Values estimated by a neural network for known or invented materials:

With ML-HSE06 + spin-orbit coupling, we obtain for the interface of In$_{0.3125}$Ga$_{0.6875}$As$_{0.375}$Sb$_{0.625}$ with InSb$_{0.25}$As$_{0.75}$, strained to GaAs$_{0.3125}$Sb$_{0.6875}$ (001) (remark: this method failed a lab check) an electron barrier from the first layer into the second of -0.46 eV.

With ML-HSE06 + spin-orbit coupling, we obtain for ZnS0.1875Te0.8125/In0.25Ga0.75P0.375Sb0.625 on InAs0.625P0.375(001) (remark: this method failed a lab check) an electron barrier from the first layer into the second of -0.57 eV.